| Crystal | Symmetry | Theory | Lowest principal unscreened plasma frequency [eV] |
|---|---|---|---|
| Ca2Rh3Si | P-3m1 | ML-r²SCAN | 3.78 |
| Ca₃Ni₂In | Pm | ML-r²SCAN | 2.16 |
| Yb₄CuGaC₂ | P6̄m2 | ML-r²SCAN | 1.21 |
| Sc₆SiZn | I4/mmm | ML-r²SCAN | 1.42 |
| Fe₄GeC₂ | Cmcm | ML-r²SCAN | 2.06 |
| Co₄Ge₆Sb₃Pd₉Pt₁₈ | Cmce | ML-r²SCAN | 2.16 |
| HfNb₂Co₂Ni₃Ir₉ | P4/mbm | ML-r²SCAN | 2.60 |
| Ti₃V₅CuRhN₅ | Cmmm | ML-r²SCAN | 1.79 |
| La₅GaAl₅ | P6̄m2 | ML-r²SCAN | 2.09 |
| Mg₄Ga | Imma | ML-r²SCAN | 5.82 |
| Ca₄ScGa₅ | P4/mmm | ML-r²SCAN | 4.32 |
| VZn₄Cd₃Ir₂ | C2/c | ML-r²SCAN | 2.34 |
| ThMn₂F₂ | I4/mmm | ML-r²SCAN | 0.90 |
| Ti₃Fe₂Mn | P4/mmm | ML-r²SCAN | 3.66 |
| Ca₂Ni₄SnSb₃ | P4̄m2 | ML-r²SCAN | 4.07 |
| PtPdGa₄ | P4/mmm | ML-r²SCAN | 7.76 |
| Sr₆Mg₃Ga₉Pd₄Pt₈ | P4̄m2 | ML-r²SCAN | 2.92 |
| Ca₄AuGe₃ | Pmm2 | ML-r²SCAN | 1.29 |
| Y₂IrPt₄Ga₃ | P4̄m2 | ML-r²SCAN | 2.80 |
| Nb₂VRu₉ | P4/mmm | ML-r²SCAN | 5.70 |
| BaPtGaSn₂ | I4mm | ML-r²SCAN | 3.89 |
| Nb₆V₆FeSi₂Ir | Cm | ML-r²SCAN | 2.19 |
| Sc₅AgAl₆ | Immm | ML-r²SCAN | 2.42 |
| Y₂Zn₅As | Cmcm | ML-r²SCAN | 2.13 |
| IrZn₂Si | P6₃/mmc | ML-r²SCAN | 2.44 |
| Ho₂Ni₂Y | P4/mbm | ML-r²SCAN | 2.66 |
| Gd₂Hf₂₄In₄Pt₃C₉O₆ | C2/m | ML-r²SCAN | 1.17 |
| Au₃Ga₄Cl | I4/mcm | ML-r²SCAN | 2.41 |
| Cu2ZnSnSe4 | I-42m | ML-r²SCAN | 0.80 |
| Y₂CoRuSi₂ | P4̄m2 | ML-r²SCAN | 3.03 |
| Ca3YPd8 | R3m | ML-r²SCAN | 3.48 |
| Cu₂Te₂S | Fm3̄ | ML-r²SCAN+rVV10 | 2.41 |